Y3AsP2 (space group P-3m1) was studied in ML-DFT-r2SCAN, where its α_s (opaque sample) equals 63.3 %.
VCa4O5 (space group R-3m) was studied in ML-r2SCANh, where its magnetic moment per atom equals 0.000 μB per atom.
Within ML-r2SCAN+U, W2GaNaO8 (space group C2/c) (T/K = 300) is found to have a cutoff frequency for 90% of the phonon heat transport of 252 1/cm.
In2SiS (space group I-42d) was studied in ML-DFT-HSE06, where its optical reflectivity at photon energies below E_g equals 0.261.